compound & symmetry & system & method & remark & transition level above valence band (+1/0) [eV] \\
\hline
AgCuCdSiSe4 & I-4, no. 82 & point defect F_Se & ML-DFT-HSE06 & further charges may be stable & 1.36 \\
Cd2P2O7·2H2O & P-1, no. 2 & point defect Tb_Cd & ML-r2SCAN with HSE06 band edges & further charges may be stable; 4f levels left out & 4.87 \\
disodium sulfide & Fm-3m, no. 225 & point defect Nd_Na & ML-DD-RSH-CAM & further charges may be stable; 4f levels left out & 4.59 \\
MgSiO3 & R-3 & Mn on Mg's site & ML-DD-RSH-CAM & further charges may be stable & 3.74 \\
Al2CS & P-4m2 & Sc on C's site & ML-r2SCAN with HSE06 band edges & further charges may be stable & 0.95 \\
magnesium gallium oxide & Imma, no. 74 & point defect F_O & ML-DFT-HSE06 & further charges may be stable & 4.53 \\
silver bismuth diselenide & R-3m, no. 166 & point defect Br_Se & ML-DFT-HSE06 & further charges may be stable & 0.70 \\
BeCN2 & I-4m2, no. 119 & point defect Cr_Be & ML-r2SCAN with HSE06 band edges & further charges may be stable & 1.62 \\
Ca3ZrSi2O9 & P21/c, no. 14 & point defect F_O & ML-DFT-HSE06 & further charges may be stable & 5.41 \\
SrCa4P8 & C2/m, no. 12 & point defect P_i & ML-r2SCAN with HSE06 band edges & further charges may be stable & 0.89 \\
BaSiTeO6 & P-6c2, no. 188 & point defect Cl_O & ML-r2SCAN with HSE06 band edges & further charges may be stable & 3.84 \\
CuHg2GaS4 & I-4, no. 82 & point defect H_i & ML-DFT-HSE06 & further charges may be stable & 0.96 \\